Surrogate-model predictions

{"formula": "TbZn(110) on top of AlAsO4(01-12)", "xc": "surrogate r2SCAN+rVV10", "remark": "this method failed a lab check: work of separation", "work of separation [J m⁻²]": 2.56}
{"formula": "NbAs(101) on top of ZrTe(11-20)", "xc": "surrogate r2SCAN+rVV10", "work of separation [J m⁻²]": 1.85}
{"formula": "Pt3Si(10-1) on top of SmSF(001)", "xc": "surrogate r2SCAN+rVV10", "remark": "this method failed a lab check: work of separation", "work of separation [J m⁻²]": 1.18}
{"formula": "VB(010) on top of CsBr(110)", "xc": "surrogate r2SCAN+rVV10", "remark": "this method failed a lab check: work of separation", "work of separation [J m⁻²]": 0.65}
{"formula": "MgCu2(110) on top of BaMoO3(110)", "xc": "surrogate r2SCAN+rVV10", "work of separation [J m⁻²]": 1.43}
{"formula": "Pd(110) on top of Sr2ZnN2(001)", "xc": "surrogate r2SCAN+rVV10", "remark": "this method failed a lab check: work of separation", "work of separation [J m⁻²]": 1.85}
{"formula": "trigonal La2O3(0001) on top of CrGeTe3(0001)", "xc": "surrogate r2SCAN+rVV10", "work of separation [J m⁻²]": 0.46}
{"formula": "Nb5N6(10-12) on top of ZrGe(010)", "xc": "surrogate r2SCAN+rVV10", "work of separation [J m⁻²]": 2.9}
{"formula": "PtCoO2(0001) on top of BiF3(100)", "xc": "surrogate r2SCAN+rVV10", "remark": "this method failed a lab check: work of separation", "work of separation [J m⁻²]": 2.09}
{"formula": "Rh(111) on top of Th(111)", "xc": "surrogate r2SCAN+rVV10", "work of separation [J m⁻²]": 5.08}
{"formula": "TiTc(110) on top of Zn2V2O7(021)", "xc": "surrogate r2SCAN+rVV10", "remark": "this method failed a lab check: work of separation", "work of separation [J m⁻²]": 2.68}
{"formula": "Sb2Te3(0001) on top of Cs2PtCl6(111)", "xc": "surrogate r2SCAN+rVV10", "work of separation [J m⁻²]": 0.24}